Estimates, from a fitted model

# ML-estimated atomic volume [Å³ per atom]; ML-estimated temperature of fusion [kelvins]; ML-estimated bulk modulus [GPa]
FeCoSbO4F is 11.58 1498 135
Ba2BN2F is 19.24 1345 57
K3Li3V2F12 is 13.58 1046 42.4
LaFe2AsN is 15.34 1666 114
CePdSb2 is 24.5 1554 77
BaAuNO is 19.50 1197 54
MnPCs2O9 is 18.22 656 20.7
Cd5Si16Pt10 is 16.70 1318 158
Li4FeSe2NO8 is 11.94 878 54
LiAs3(H2O) is 17.09 590 16.8
LiCdH2C3O7 is 10.60 739 38.1
AsTe2Pb is 30.0 806 40.1
As0.75P0.25PbClO2 is 18.65 877 38.4
La2P3H5O10 is 11.95 986 54
Sr2Hg2LuCu3O8 is 13.87 1443 96
Pr2MoRh2 is 20.8 1396 100